Machine-learning estimates, not calculations

Q: What does ML-HSE06 give for a defect pair of substitutional nitrogen and vanadium at an interstitial site in Si (silicon)?
A: The binding energy (positive if they attract) (N_Si(-1) + vanadium_i(+1) → N_Si–vanadium_i(0)) is 2.27 eV.

Task: estimate the ML-predicted HSE06 result for a vacancy of In next to interstitial N in CuAu-I ordered InGaAs2 in P-4m2 (an ordered alloy).
Answer: binding energy (positive if they attract) (v_In(-1) + N_i(+1) → v_In–N_i(0)) 1.77 eV

Q: What does ML-HSE06 give for a defect pair of a tantalum atom occupying an aluminum lattice site and a tungsten atom occupying an aluminum lattice site in α-aluminum oxide in R-3c?
A: The binding energy (positive if they attract) (between neutral defects) is 1.42 eV.

Task: estimate the ML-predicted HSE06 result for Br on O's site next to S on O's site in bixbyite In2O3 in Ia-3.
Answer: binding energy (positive if they attract) (Br_O(+1) + S_O(+2) → Br_O–S_O(+3)) -0.23 eV